# Predictions of a model fitted to DFT for real and hypothetical materials

GaAs/In0.3125Al0.625Ga0.0625As, pseudomorphic on InP(001); ML-HSE06 + spin-orbit coupling (remark: this method failed a lab check); conduction-band edge of the second layer above that of the first layer: 0.46 eV
Ge/Cd0.9375Zn0.0625S, pseudomorphic on Si0.25Ge0.75(001); ML-HSE06 + spin-orbit coupling (remark: this method failed a lab check); conduction-band edge of the second layer above that of the first layer: -0.51 eV
Ga0.3125Al0.6875As/Al0.75Ga0.25As0.3125Sb0.6875, pseudomorphic on InP(001); ML-HSE06 + spin-orbit coupling (remark: this method failed a lab check); conduction-band edge of the second layer above that of the first layer: 0.27 eV
In0.5Ga0.5As0.625Sb0.375/Ga0.125Al0.875Sb, pseudomorphic on MgS0.0625Se0.9375(001); ML-HSE06 + spin-orbit coupling (remark: this method failed a lab check); conduction-band edge of the second layer above that of the first layer: 0.65 eV
GaP0.25As0.75/AlSb0.375P0.625, pseudomorphic on InAs(001); ML-HSE06 + spin-orbit coupling (remark: this method failed a lab check); conduction-band edge of the second layer above that of the first layer: 0.36 eV
Cd0.8125Zn0.1875Se/Ga0.9375Al0.0625Sb, pseudomorphic on InAs(001); ML-HSE06 + spin-orbit coupling (remark: this method failed a lab check); conduction-band edge of the second layer above that of the first layer: 0.65 eV
GaSb0.8125P0.1875/InP, pseudomorphic on GaAs(001); ML-HSE06 + spin-orbit coupling (remark: this method failed a lab check); conduction-band edge of the second layer above that of the first layer: -0.33 eV
In0.125Ga0.875As0.8125P0.1875/Si0.03125Ge0.84375Sn0.125, pseudomorphic on GaP(001); ML-HSE06 + spin-orbit coupling (remark: this method failed a lab check); conduction-band edge of the second layer above that of the first layer: -0.37 eV
In0.5Al0.125Ga0.375P/In0.25Al0.0625Ga0.6875As, pseudomorphic on InP(001); ML-HSE06 + spin-orbit coupling (remark: this method failed a lab check); conduction-band edge of the second layer above that of the first layer: -0.47 eV
GaP0.1875As0.8125/Ge0.90625Si0.09375, pseudomorphic on InP(001); ML-HSE06 + spin-orbit coupling (remark: this method failed a lab check); conduction-band edge of the second layer above that of the first layer: -0.13 eV
InP0.5625As0.4375/In0.25Al0.125Ga0.625P, pseudomorphic on InP(110); ML-HSE06 + spin-orbit coupling (remark: this method failed a lab check); conduction-band edge of the second layer above that of the first layer: 0.26 eV
AlSb/InP on InP(001); ML-HSE06 + spin-orbit coupling (remark: this method failed a lab check); conduction-band edge of the second layer above that of the first layer: -0.57 eV
In0.1875Al0.3125Ga0.5P/Ga0.625In0.375P, pseudomorphic on GaP(110); ML-HSE06 + spin-orbit coupling (remark: this method failed a lab check); conduction-band edge of the second layer above that of the first layer: 0.04 eV
AlP/ZnSe0.3125S0.6875, pseudomorphic on Hg0.0625Zn0.9375S(110); ML-HSE06 + spin-orbit coupling (remark: this method failed a lab check); conduction-band edge of the second layer above that of the first layer: 0.47 eV
Ga0.6875Al0.3125N/In0.125Al0.5Ga0.375N, pseudomorphic on Mg0.125Zn0.875O(0001); ML-HSE06 + spin-orbit coupling (remark: this method failed a lab check); conduction-band edge of the second layer above that of the first layer: -0.11 eV
CdTe0.6875Se0.3125/InSb, pseudomorphic on Hg0.3125Mg0.6875Te(001); ML-HSE06 + spin-orbit coupling (remark: this method failed a lab check); conduction-band edge of the second layer above that of the first layer: -0.13 eV
Zn0.8125Mg0.1875O/In0.3125Al0.4375Ga0.25N, pseudomorphic on GaN(10−10); ML-HSE06 + spin-orbit coupling (remark: this method failed a lab check); conduction-band edge of the second layer above that of the first layer: -0.25 eV
In0.1875Al0.75Ga0.0625Sb/Ga0.375In0.625As, pseudomorphic on InP(001); ML-HSE06 + spin-orbit coupling (remark: this method failed a lab check); conduction-band edge of the second layer above that of the first layer: -0.91 eV
In0.625Al0.375As0.9375Sb0.0625/InP, pseudomorphic on InP(001); ML-HSE06 + spin-orbit coupling (remark: this method failed a lab check); conduction-band edge of the second layer above that of the first layer: -0.02 eV
Ge0.6875Si0.3125/Ge0.125Si0.875, pseudomorphic on InP(001); ML-HSE06 + spin-orbit coupling (remark: this method failed a lab check); conduction-band edge of the second layer above that of the first layer: -0.34 eV
Ge0.84375Si0.15625/CdSe, pseudomorphic on Si0.3125Ge0.6875(001); ML-HSE06 + spin-orbit coupling (remark: this method failed a lab check); conduction-band edge of the second layer above that of the first layer: -0.63 eV
In0.375Ga0.625As0.4375Sb0.5625/In0.3125Ga0.6875As0.3125Sb0.6875, pseudomorphic on Hg0.5Mg0.5Se(001); ML-HSE06 + spin-orbit coupling (remark: this method failed a lab check); conduction-band edge of the second layer above that of the first layer: 0.08 eV
Sn0.0625Ge0.9375/Al0.5625In0.4375As, pseudomorphic on In0.5Al0.5As(110); ML-HSE06 + spin-orbit coupling (remark: this method failed a lab check); conduction-band edge of the second layer above that of the first layer: 0.59 eV
Ge/Ge0.0625Si0.9375, pseudomorphic on GaAs(001); ML-HSE06 + spin-orbit coupling (remark: this method failed a lab check); conduction-band edge of the second layer above that of the first layer: -0.66 eV